Estimates, from a fitted model

Table. ML-estimated elastic constant C44 [GPa].
ScAlYb2 (space group Fm-3m) is 36.0